Estimates, from a fitted model

For each compound: ML-estimated longitudinal sound velocity [km s⁻¹]; ML-estimated melting temperature [kelvins]; ML-estimated Debye characteristic temperature [K]; ML-estimated formation enthalpy [eV/atom]; ML-estimated thermal conductivity k [W/(cm K)]
LiCdAs = 4.24, 1200, 299, -0.55, 0.044
SnGeS4 = 3.29, 1000, 217, -0.46, 0.025
Cu<sub>0.73</sub>Ag<sub>0.27</sub>AsTe<sub>2</sub> = 3.30, 700, 195, -0.08, 0.010
SrRh5 = 5.1, 1800, 333, -0.08, 0.27
Ni<sub>4</sub>Bi<sub>7.8</sub>Ge<sub>4.2</sub> = 3.04, 720, 172, -0.09, 0.12
Fe<sub>0.969</sub>Ru<sub>0.051</sub>Mo<sub>0.87</sub>Ni<sub>0.11</sub>P = 6.8, 1700, 517, -0.53, 0.043
Cd<sub>2</sub>Sb<sub>6</sub>S<sub>11</sub> = 3.22, 880, 202, -0.37, 0.010
InCl3 = 2.77, 680, 166, -1.40, 0.017